Machine-learning estimates, not calculations

At the ML-predicted r²SCAN+rVV10 level, Pm-3m MgAu(100) on F-43m ZnSe(100) (remark: this method failed a lab check: work of separation) shows a work per unit area to separate the interface into two free surfaces of 1.18 J/m^2. At the ML-predicted r²SCAN+rVV10 level, pyrite-type PdSb2(100) on a P-AuBr(001) substrate (remark: this method failed a lab check: work of separation) shows a work per unit area to separate the interface into two free surfaces of 0.31 J/m^2. At the ML-predicted r²SCAN+rVV10 level, rhombohedral Ni3Se2(01-12) on an orthorhombic K2S3(100) substrate (remark: this method failed a lab check: work of separation) shows a work per unit area to separate the interface into two free surfaces of 1.03 J/m^2. At the ML-predicted r²SCAN+rVV10 level, 1T-PtTe2(0001) on a bcc Cr(111) substrate shows a work per unit area to separate the interface into two free surfaces of 2.63 J/m^2. According to ML-predicted r²SCAN+rVV10, tetragonal Ta5Si3(110) on a tetragonal PdHg(101) substrate has a work per unit area to separate the interface into two free surfaces of 3.21 J/m^2. At the ML-predicted r²SCAN+rVV10 level, tetragonal Pd4S(110) on a perovskite Ti3AlC(100) substrate shows a work per unit area to separate the interface into two free surfaces of 4.62 J/m^2. According to ML-predicted r²SCAN+rVV10, rhombohedral PtTe(0001) on a trigonal HfTe2(0001) substrate has a work per unit area to separate the interface into two free surfaces of 0.44 J/m^2. At the ML-predicted r²SCAN+rVV10 level, B2 HoMg(100) on a bcc Cr(100) substrate shows a work per unit area to separate the interface into two free surfaces of 2.51 J/m^2. According to ML-predicted r²SCAN+rVV10, P63/mcm Hf5Si3(10-10) on Fm-3m HgPo(110) has a work per unit area to separate the interface into two free surfaces of 2.77 J/m^2. At the ML-predicted r²SCAN+rVV10 level, cubic TmAu(110) on an orthorhombic Ag3Sn(100) substrate shows a work per unit area to separate the interface into two free surfaces of 2.1 J/m^2. At the ML-predicted r²SCAN+rVV10 level, Ga(010) on a LaScO3(001) substrate (remark: this method failed a lab check: a work of adhesion's change between two substrates) shows a reversible work per unit area to separate the interface into two free surfaces of 1.11 J/m^2. At the ML-predicted r²SCAN+rVV10 level, rhombohedral NaYS2(0001) on a cubic Si(100) substrate shows a work per unit area to separate the interface into two free surfaces of 0.33 J/m^2. According to ML-predicted r²SCAN+rVV10, Cr(110) on a Mo2N(101) substrate (remark: this method has passed no lab check, and failed one on pairs that react) has a reversible work per unit area to separate the interface into two free surfaces of 4.6 J/m^2. At the ML-predicted r²SCAN+rVV10 level, C2/m Nb6C5(11-1) on I41/amd WB(001) shows a work per unit area to separate the interface into two free surfaces of 3.63 J/m^2. According to ML-predicted r²SCAN+rVV10, tetragonal TiSb2(112) on a hexagonal Pd2Si(11-21) substrate has a work per unit area to separate the interface into two free surfaces of 2.03 J/m^2. According to ML-predicted r²SCAN+rVV10, orthorhombic Ca2Si(011) on an orthorhombic TlAgTe(100) substrate has a work per unit area to separate the interface into two free surfaces of 1.38 J/m^2. At the ML-predicted r²SCAN+rVV10 level, cubic TiW(111) [bcc (111)] on a hexagonal Ru7B3(0001) substrate shows a work per unit area to separate the interface into two free surfaces of 6.34 J/m^2. At the ML-predicted r²SCAN+rVV10 level, tetragonal TaP(101) on a tetragonal Nb4O5(201) substrate shows a work per unit area to separate the interface into two free surfaces of 2.54 J/m^2. According to ML-predicted r²SCAN+rVV10, Pm-3m SrMg(111) on P63mc MoN(11-20) has a work per unit area to separate the interface into two free surfaces of 2.6 J/m^2. At the ML-predicted r²SCAN+rVV10 level, cubic LaH2(111) on a bcc W(111) substrate shows a work per unit area to separate the interface into two free surfaces of 2.5 J/m^2. At the ML-predicted r²SCAN+rVV10 level, orthorhombic Nb2B3(111) on a bcc Ta(100) substrate shows a work per unit area to separate the interface into two free surfaces of 4.29 J/m^2. According to ML-predicted r²SCAN+rVV10, Pnma Pt3Ge2(101) on I4/mmm Pt2Si(101) has a work per unit area to separate the interface into two free surfaces of 2.41 J/m^2. According to ML-predicted r²SCAN+rVV10, cubic CoGa(111) on a cubic FeNi3(110) substrate has a work per unit area to separate the interface into two free surfaces of 4.74 J/m^2. According to ML-predicted r²SCAN+rVV10, Al(001) on an α-silicon nitride-structured Si3N4(0001) substrate (remark: this method failed its lab check) has a reversible work per unit area to separate the interface into two free surfaces of 2.03 J/m^2. At the ML-predicted r²SCAN+rVV10 level, cubic K2SnCl6(110) on a tetragonal RuIn3(101) substrate shows a work per unit area to separate the interface into two free surfaces of 0.9 J/m^2. According to ML-predicted r²SCAN+rVV10, cubic HoTl(111) on a hexagonal HfB2(11-20) substrate has a work per unit area to separate the interface into two free surfaces of 3.07 J/m^2. At the ML-predicted r²SCAN+rVV10 level, Im-3m Ta(111) on P6222 NbSi2(0001) shows a work per unit area to separate the interface into two free surfaces of 4.51 J/m^2. According to ML-predicted r²SCAN+rVV10, rhombohedral Sb2TeSe2(0001) on a trigonal Ac2O3(01-11) substrate has a work per unit area to separate the interface into two free surfaces of 0.72 J/m^2. According to ML-predicted r²SCAN+rVV10, cubic Rb2Se(110) on a monoclinic Ga2O3(100) substrate has a work per unit area to separate the interface into two free surfaces of 0.71 J/m^2. According to ML-predicted r²SCAN+rVV10, Fd-3m Bi2Ir2O7(110) on R3m GeTe(11-20) (remark: this method failed a lab check: work of separation) has a work per unit area to separate the interface into two free surfaces of 1.16 J/m^2. According to ML-predicted r²SCAN+rVV10, P6222 NbSi2(0001) on Fm-3m CeO2(111) (remark: this method failed a lab check: work of separation) has a work per unit area to separate the interface into two free surfaces of 1.94 J/m^2. At the ML-predicted r²SCAN+rVV10 level, Ir(001) on W-ended W2B(001) (CuAl2 structure) (remark: this method has passed no lab check, and failed one on pairs that react) shows a reversible work per unit area to separate the interface into two free surfaces of 7.08 J/m^2.